Machine-learning estimates (not first-principles results)

[ML-r²SCAN shifted to the HSE06 gap] Ba₄NdDyNb₂O₁₂ in I4/m: birefringence at 589 nm = 0.0110
[ML-r²SCAN+U shifted to the HSE06 gap] CaCoP4O12 in C2/c: birefringence at 589 nm = 0.029
[ML-r²SCAN+rVV10 shifted to the HSE06 gap] SrCa₂Te₃ in P3̄m1: birefringence at 589 nm = 0.0051
[ML-r²SCAN+rVV10 shifted to the HSE06 gap] SrAg₂(TeO₃)₂ in P3̄: birefringence at 589 nm = 0.123
[ML-r²SCAN shifted to the HSE06 gap] BaSnNbN₃ in Cc: birefringence at 589 nm = 0.194
[ML-r²SCAN shifted to the HSE06 gap] Li₃TaNb₂Bi₆O₁₈ in R3: birefringence at 589 nm = 0.062
[ML-r²SCAN shifted to the HSE06 gap] NaNbSeS in P6₃mc: birefringence at 589 nm = 1.75
[ML-r²SCAN shifted to the HSE06 gap] PbLa2MgO6 in R3: birefringence at 589 nm = 0.060
[ML-r²SCAN+U shifted to the HSE06 gap] Be(VO)₂(PO₄)₂ in P2₁/c: birefringence at 589 nm = 0.185
[ML-r²SCAN shifted to the HSE06 gap] ZnYKF6 in C2: birefringence at 589 nm = 0.0152
[ML-r²SCAN+U shifted to the HSE06 gap] AgMnF6 in P-1: birefringence at 589 nm = 0.33
[ML-r²SCAN+U shifted to the HSE06 gap] CoVO₄ in Pnma: birefringence at 589 nm = 0.125
[ML-r²SCAN+rVV10 shifted to the HSE06 gap] C₇H₉CuIN in C2/c: birefringence at 589 nm = 0.31
[ML-r²SCAN+rVV10 shifted to the HSE06 gap] Ti₅H₉C₄SO₃ in P2₁: birefringence at 589 nm = 0.54
[ML-r²SCAN+U shifted to the HSE06 gap] Mn₂NbNi₃(SbO₄)₆ in P1: birefringence at 589 nm = 0.240
[an ML model of an independent-particle absorption spectrum (r²SCAN, shifted to HSE06's gap)] Ag₆BP(PO₄)₂ in P1̄: birefringence at 589 nm = 0.30
[ML-r²SCAN shifted to the HSE06 gap+SOC] K3LaAc2Te6 in P-3m1: birefringence at 589 nm = 0.251
[ML-r²SCAN shifted to the HSE06 gap] Rb₆Pu₆Am₂As₃O₁₄F₂₃ in C2/m: birefringence at 589 nm = 0.118
[ML-r²SCAN+rVV10 shifted to the HSE06 gap] CsMg₂HgH₇ in P1̄: birefringence at 589 nm = 0.070
[ML-r²SCAN+U shifted to the HSE06 gap] BaSrTi₃SbP₆O₂₄ in P1̄: birefringence at 589 nm = 0.098
[ML-r²SCAN+rVV10 shifted to the HSE06 gap] Sn₂SeTe in Pmn2₁: birefringence at 589 nm = 1.13
[ML-r²SCAN shifted to the HSE06 gap] K₅VO₅ in C2/c: birefringence at 589 nm = 0.048
[ML-r²SCAN+rVV10 shifted to the HSE06 gap] C₁₂H₁₄N₂O₄S in Pc: birefringence at 589 nm = 0.39
[ML-r²SCAN shifted to the HSE06 gap] Ho2Hf2O7 in P-1: birefringence at 589 nm = 0.041